## ZrTi2Ni9 (space group R-3m)
ML-DFT-r2SCAN results
reflectivity (650 nm): 65.3 %

## RbAgNb2O4F4 (space group P2/c)
ML-DFT-r2SCAN results
energy spacing of the two uppermost valence bands: 0.000 eV

## Ag2GaAlSeS3 (space group P1)
ML-DFT-r2SCAN results
P-wave velocity VP: 4.42 km/s

## CrTaNbO6 (space group P42nm), (110) surface
ML-r2SCAN+U results
predicted band gap at the surface: 0.37 eV

## film of TiC (100) on GaF3 (0001)
ML-r2SCAN+rVV10 results
shortest interatomic distance across the interface: 1.98 Å

## BaScAs (barium scandium arsenide) (space group P4/nmm)
ML-r2SCAN+rVV10 results
cohesive energy (E_coh): 4.26 eV per atom

## Mg-Rh-Au compound Mg2RhAu (space group P4/mmm)
ML-DFT-r2SCAN results
stiffness coefficient c13: 90 GPa

## TlPrTe2 (thallium praseodymium telluride) (space group R-3m)
ML-r2SCAN+rVV10 results
hole eff. mass (ab plane): 0.291 m_e